Rough figures, taken from calculations and perturbed at random.

With exchange and correlation described by approximate r2SCAN with HSE06 band edges, the ΦBp for a Sm contact on InAlP2(110) (remark: this method failed a lab check: a barrier's change between two contacts on one III–V crystal; this method failed a lab check: a barrier's change between two nitrides or other such compounds on Si or Ge; 4f levels left out) is about 1.1 eV.
Property: ΦBp; system: the interface between crystalline NbWC2 and Al2O3 (remark: a learned potential made the glass; doubtful); approximate r2SCAN with HSE06 band edges value: 4.58 eV.
What does approximate HSE06 + spin-orbit coupling give for the electron barrier from CdTe into InSb of CdTe/InSb, coherently strained to (110)-oriented CdTe (remark: this method failed a lab check: barrier for electrons)? about -0.2 eV.
In this work, the solute segregation energy ΔE_seg referenced to a bulk-like site in Si for the GaP/Si(001) heterojunction with B replacing an interfacial Si atom (1.69×10¹⁴ per cm²) at the approximate HSE06 level is -0.30 eV.
The approximate r²SCAN data give the segregation energy E_seg from the GaAs interior for beryllium sitting on aluminum or gallium sites where the Al0.5Ga0.5As layer meets the underlying GaAs(001) (1.56×10¹⁴ per cm²) as -0.01 eV.
When V(N)-mediated S(N) diffusion in zinc-blende boron nitride (F-43m, #216, doubly positive) is treated with approximate HSE06, the highest TS energy among impurity hops is 5.1 eV.
Question: For the oxygen-oxygen pair (O(P)–O(P)) in zinc-blende indium(III) phosphide, what is the association energy for neutral defects (isolated defects minus complex) in approximate HSE06? Answer: about 0.6 eV.
Checked the approximate HSE06 metastable (+/2+) CTL below the CBM for the gallium-nitrogen pair (Ga(Zn)–N(O)) in monoclinic IGZO (P2/m, #10, an ordered alloy) and got about 3.2 eV.
The predicted (3−/−) CTL above the VBM for the strontium-hydrogen pair (Sr(Hf)–H(i)) in monoclinic HZO (Pc, #7, an ordered alloy), using approximate PBE0, is about 4.2 eV.
Property: electron injection barrier shift; system: a-Pt0.50Si0.50/Si (contact sample 1, dopant: As_Si, plane 1, site 1, NN: 4 Si); approximate HSE06 + spin-orbit coupling value: about -0.5 eV.
The approximate HSE06 value of the (0/+) CTL below the CBM for the silver-lithium pair (Ag(Zn)–Li(i)) in B4 zinc(II) oxide is 1.53 eV.
In this work, the electron injection barrier shift for substitutional Sb on Si site 5, coordinated by 4 Ti and 2 Si, in atomic layer 1 of the Si0.5Ge0.5/amorphous Ti0.50(Si,Ge)0.50 interface (wide sample 4) at the approximate HSE06 + spin-orbit coupling (Ansatz) level is 0.0 eV.
With exchange and correlation described by approximate r²SCAN, the highest TS energy among impurity hops for V(O)-mediated N(O) diffusion in zircon-type hafnium orthosilicate (I4_1/amd, #141, singly negative) (remark: At the highest saddle the closed shell isn't the lowest electronic state) is about 3.8 eV.
[approximate r2SCAN (VASP, relaxed)] The ΔE_seg (bulk reference) for a-Ti0.33Si0.67/Si (contact sample 4, dopant: In_Si, plane 2, site 3, NN: 4 Si) is -0.50 eV.
For the Ir host with Sb solute at T = 750 K, the approximate r²SCAN segregation energy at the most favorable site is about -1.4 eV.
